Estimated by a model fitted to DFT

estimated HSE06 predicts that the Ag_Ti-N_i associate in anatase (titanium(IV) oxide) has an Eb (energy released on pairing) for (Ag_Ti-N_i) (q = -2) from Ag_Ti (q = -3) + N_i (q = +1) of 0.86 eV.
estimated HSE06 gives the In_O-Lu_In associate in bixbyite diindium trioxide (remark: shallow levels aren't counted) an acceptor ionization energy (0/-1) of 2.39 eV.